Learned estimates of DFT results for possibly hypothetical materials (not first-principles results)

ML-r²SCAN run on TaC (space group No. 225) finished: mean linear thermal expansion at 300 K = 6 ppm/K
ML-HSE06+SOC run on In0.3125Al0.6875As/Hg0.1875Mg0.8125S on ZnSe0.75Te0.25(110) (remark: this method failed a lab check) finished: electron barrier from the first layer into the second = -0.5 eV
ML-r²SCAN with HSE06 band edges run on CaTiGeO₅ (space group No. 2), Cu on the Ge site (Cu_Ge) (remark: further charges may be stable) finished: transition level above valence band (0/-1) = 1.9 eV
ML-r²SCAN+rVV10 run on cubic PrH₂(110)/hexagonal BeO(10-10) stack (remark: this method failed a lab check) finished: work of separation = 0.9 J/m²